# Values estimated by a neural network for known or invented materials

We ran ML-r²SCAN+rVV10 with HSE06 band edges on monolayer SnSe2 on HfSiS (remark: this method failed a lab check) and found that its electron barrier is 0.20 eV. We ran ML-r²SCAN+rVV10 on As₀.₀₄Sb₀.₁₆Se₀.₈ glass (remark: a learned potential made the glass) and found that its density is 4.67 g/cm³. When LaAs₃O₆ (No. 72) is calculated with ML-DD-r²SCANH with spin-orbit coupling, the estimated band gap is 5.58 eV. We ran ML-r2SCAN meta-GGA on ThTeF₂ (No. 160) and found that its electronic permittivity by r2SCAN is 6.33.